## non-crystalline Al0.62Zr0.23Hf0.11Sr0.04O1.65
ML-r2SCAN with HSE06's shift results
remark: a learned potential made the glass; this method failed a lab check
predicted Tauc gap energy ET: 5.55 eV

## amorphous Nb75Si25 oxide
ML-r2SCAN with HSE06's shift results
remark: a learned potential made the glass; this method failed a lab check
predicted Tauc gap energy ET: 4.31 eV

## non-crystalline Zr0.71Ba0.29O1.71
ML-r2SCAN with HSE06's shift results
remark: a learned potential made the glass; this method failed a lab check
predicted Tauc gap energy ET: 5.24 eV

## a-Ge33In21Ti46
ML-r2SCAN with HSE06's shift results
remark: a learned potential made the glass; this method failed a lab check
predicted Tauc gap energy ET: 2.19 eV

## amorphous Si51Co49 oxynitride with 28% N
ML-r2SCAN with HSE06's shift results
remark: a learned potential made the glass; this method failed a lab check
predicted Tauc gap energy ET: 3.94 eV

## non-crystalline Sr0.56Y0.44O1.22
ML-r2SCAN with HSE06's shift results
remark: a learned potential made the glass; this method failed a lab check
predicted Tauc gap energy ET: 4.36 eV

## non-crystalline Ta0.44Al0.34La0.22O1.94
ML-r2SCAN with HSE06's shift results
remark: a learned potential made the glass; this method failed a lab check
predicted Tauc gap energy ET: 5.04 eV

## non-crystalline Te0.6Nb0.25Pb0.15O1.975
ML-r2SCAN with HSE06's shift results
remark: a learned potential made the glass; this method failed a lab check
predicted Tauc gap energy ET: 3.62 eV

## non-crystalline As19In42S18Si21
ML-r2SCAN with HSE06's shift results
remark: a learned potential made the glass; this method failed a lab check
predicted Tauc gap energy ET: 0.78 eV

## non-crystalline Sc0.58Ba0.18Si0.17Sr0.07O1.46
ML-r2SCAN with HSE06's shift results
remark: a learned potential made the glass; this method failed a lab check
predicted Tauc gap energy ET: 5.49 eV

## non-crystalline Zr0.81Ga0.19O1.905
ML-r2SCAN with HSE06's shift results
remark: a learned potential made the glass; this method failed a lab check
predicted Tauc gap energy ET: 5.11 eV

## amorphous Al65Li17Zr12Si6 oxide
ML-r2SCAN with HSE06's shift results
remark: a learned potential made the glass; this method failed a lab check
predicted Tauc gap energy ET: 5.75 eV

## non-crystalline Ti0.53Zr0.47OxNy (N/(N+O) = 0.22)
ML-r2SCAN with HSE06's shift results
remark: a learned potential made the glass; this method failed a lab check
predicted Tauc gap energy ET: 3.35 eV

## non-crystalline As46Se33Te21
ML-r2SCAN with HSE06's shift results
remark: a learned potential made the glass; this method failed a lab check
predicted Tauc gap energy ET: 1.07 eV

## non-crystalline In17Sb53Se30
ML-r2SCAN with HSE06's shift results
remark: a learned potential made the glass; this method failed a lab check
predicted Tauc gap energy ET: 0.27 eV

## non-crystalline Ta0.38Ti0.34Pb0.28O1.91
ML-r2SCAN with HSE06's shift results
remark: a learned potential made the glass; this method failed a lab check
predicted Tauc gap energy ET: 3.95 eV

## amorphous Ag23Si16Se61
ML-r2SCAN with HSE06's shift results
remark: a learned potential made the glass; this method failed a lab check
predicted Tauc gap energy ET: 1.34 eV

## non-crystalline Si0.4Ga0.28Zn0.16W0.16O1.86
ML-r2SCAN with HSE06's shift results
remark: a learned potential made the glass; this method failed a lab check
predicted Tauc gap energy ET: 4.57 eV

## non-crystalline Y0.65Nb0.35OxNy (N/(N+O) = 0.46)
ML-r2SCAN with HSE06's shift results
remark: a learned potential made the glass; this method failed a lab check
predicted Tauc gap energy ET: 3.21 eV

## non-crystalline Te0.72Ta0.28O2.14
ML-r2SCAN with HSE06's shift results
remark: a learned potential made the glass; this method failed a lab check
predicted Tauc gap energy ET: 3.70 eV

## non-crystalline Se22Si24Sn13Te41
ML-r2SCAN with HSE06's shift results
remark: a learned potential made the glass; this method failed a lab check
predicted Tauc gap energy ET: 1.14 eV

## non-crystalline Y0.5Mg0.5O1.25
ML-r2SCAN with HSE06's shift results
remark: a learned potential made the glass; this method failed a lab check
predicted Tauc gap energy ET: 4.92 eV

## non-crystalline Si0.53Hf0.24Al0.23O1.885
ML-r2SCAN with HSE06's shift results
remark: a learned potential made the glass; this method failed a lab check
predicted Tauc gap energy ET: 6.18 eV

## non-crystalline Bi0.95Sr0.05OxNy (N/(N+O) = 0.5)
ML-r2SCAN with HSE06's shift results
remark: a learned potential made the glass; this method failed a lab check
predicted Tauc gap energy ET: 1.96 eV

## amorphous Cu60B21Al19 oxide
ML-r2SCAN with HSE06's shift results
remark: a learned potential made the glass; this method failed a lab check
predicted Tauc gap energy ET: 3.71 eV

## non-crystalline Zr0.41Hf0.32Al0.27OxNy (N/(N+O) = 0.25)
ML-r2SCAN with HSE06's shift results
remark: a learned potential made the glass; this method failed a lab check
predicted Tauc gap energy ET: 3.74 eV

## amorphous Si72Zr15Al13 oxide
ML-r2SCAN with HSE06's shift results
remark: a learned potential made the glass; this method failed a lab check
predicted Tauc gap energy ET: 5.95 eV

## amorphous Cr82Zn13Ti5 oxide
ML-r2SCAN with HSE06's shift results
remark: a learned potential made the glass; this method failed a lab check
predicted Tauc gap energy ET: 3.74 eV

## non-crystalline Ge42Ni42Te16
ML-r2SCAN with HSE06's shift results
remark: a learned potential made the glass; this method failed a lab check
predicted Tauc gap energy ET: 1.67 eV

## non-crystalline Ge25Sb7Te68
ML-r2SCAN with HSE06's shift results
remark: a learned potential made the glass; this method failed a lab check
predicted Tauc gap energy ET: 0.53 eV

## non-crystalline Si0.85B0.15OxNy (N/(N+O) = 0.93)
ML-r2SCAN with HSE06's shift results
remark: a learned potential made the glass; this method failed a lab check
predicted Tauc gap energy ET: 4.44 eV

## non-crystalline Hf0.86Si0.14O2
ML-r2SCAN with HSE06's shift results
remark: a learned potential made the glass; this method failed a lab check
predicted Tauc gap energy ET: 5.60 eV